Output of a DFT surrogate (not calculations):

As4K6S9 (space group P1), potassium interstitial (K_i), Δμ at the growth limit of lowest defect ΔHf by ML-r²SCAN with HSE06 band edges (remark: further charges may be stable) → defect formation energy E^f for a mid-gap Fermi level 1.39 eV
CaGe4O9 (space group P321), nickel substituting for germanium (NiGe) by an ML model of the study of a defect (r²SCAN, against HSE06's band edges) (remark: further charges may be stable) → energy of formation of the defect with the Fermi energy at the gap centre, in the growth limit that favours it 1.66 eV
Al2Mg2Se5 (space group P-3m1), silver substituting for magnesium (AgMg), Δμ at the growth limit of lowest defect ΔHf by ML-r²SCAN+rVV10 with HSE06 band edges (remark: further charges may be stable) → defect formation energy E^f for a mid-gap Fermi level 0.48 eV
pyrite-type platinum diarsenide, tin substituting for arsenic (SnAs), Δμ at the growth limit of lowest defect ΔHf by ML-r²SCAN with HSE06 band edges (remark: further charges may be stable) → defect formation energy E^f for a mid-gap Fermi level 0.69 eV
BaCa2O10TeV2 (space group Amm2), barium monovacancy (v_Ba), Δμ at the growth limit of lowest defect ΔHf by ML-r²SCAN with HSE06 band edges (remark: further charges may be stable) → defect formation energy E^f for a mid-gap Fermi level 1.47 eV
MgTe2 (magnesium ditelluride) (space group Pa-3), antimony substituting for tellurium (SbTe), Δμ at the growth limit of lowest defect ΔHf by ML-r²SCAN+rVV10 with HSE06 band edges (remark: further charges may be stable) → defect formation energy E^f for a mid-gap Fermi level 1.29 eV
MgSe2Zn (space group Pna2_1), hydrogen in an interstitial position (H_i), Δμ at the growth limit of lowest defect ΔHf by ML-r²SCAN+rVV10 with HSE06 band edges (remark: further charges may be stable) → defect formation energy E^f for a mid-gap Fermi level 2.02 eV
Y7FeO12 (space group P-1), Zr on Y's site, in the growth that favours it most by ML-r²SCAN with HSE06 band edges (remark: further charges may be stable) → defect formation energy E^f for a mid-gap Fermi level -0.42 eV
SSe4SrZn4 (space group Imm2), sulfur monovacancy (VS), Δμ at the growth limit of lowest defect ΔHf by ML-r²SCAN with HSE06 band edges (remark: further charges may be stable) → defect formation energy E^f for a mid-gap Fermi level 1.43 eV
CuGeAsS (space group R3m), O on S's site, in the growth that favours it most by ML-r²SCAN with HSE06 band edges (remark: further charges may be stable) → defect formation energy E^f for a mid-gap Fermi level 0.98 eV
N2SrTi (space group P4/nmm), aluminum substituting for titanium (AlTi), Δμ at the growth limit of lowest defect ΔHf by ML-r²SCAN with HSE06 band edges (remark: further charges may be stable) → defect formation energy E^f for a mid-gap Fermi level 1.32 eV
MgO (space group Pbcm), Li on Mg's site by an ML model of the study of a defect (r²SCAN+rVV10, against HSE06's band edges) (remark: further charges may be stable) → energy of formation of the defect with the Fermi energy at the gap centre, in the growth limit that favours it -0.47 eV